# Learned estimates of DFT results

With ML-r²SCAN, we obtain for Cr5Ni6In (space group Immm) a largest sphere-integrated spin magnetic moment of 2.76 μB.
With ML-r²SCAN, we obtain for Sr4FeVO8 (space group Cmmm, orthorhombic) a largest sphere-integrated spin magnetic moment of 3.83 μB.
Calculations on Hf2Ti15V6Zn3Sn8 (space group P2_1/m, monoclinic) with ML-r²SCAN yield a largest sphere-integrated spin magnetic moment of 1.77 μB.
Calculations on FFe2V4O12 (space group C2, monoclinic) with ML-r2SCAN+U yield a largest sphere-integrated spin magnetic moment of 4.00 μB.
With ML-r²SCAN, we obtain for LuCo2Ge2 (space group I4/mmm, tetragonal) a largest sphere-integrated spin magnetic moment of 0.74 μB.
Calculations on V2Rh5Ba (space group Pbam, orthorhombic) with ML-r²SCAN yield a largest sphere-integrated spin magnetic moment of 0.58 μB.
Calculations on U2Ir6Al19 (space group C2/m, monoclinic) with ML-r²SCAN yield a largest sphere-integrated spin magnetic moment of 2.41 μB.
With ML-r2SCAN+U, we obtain for Hf2MnZnP2O10 (space group Amm2) a largest sphere-integrated spin magnetic moment of 4.21 μB.
With ML-r²SCAN, we obtain for Sc4ZnCo6As8Pt (space group P-4m2) a largest sphere-integrated spin magnetic moment of 0.89 μB.
With ML-r2SCAN+U, we obtain for LiCa6LaVO10 (space group P-1, triclinic) a largest sphere-integrated spin magnetic moment of 0.82 μB.
Calculations on Y2Ir9Ru5 (space group I4/m, tetragonal) with ML-r²SCAN yield a largest sphere-integrated spin magnetic moment of 0.45 μB.
With ML-r²SCAN, we obtain for CaPtY2Co (space group P4/mmm, tetragonal) a largest sphere-integrated spin magnetic moment of 1.30 μB.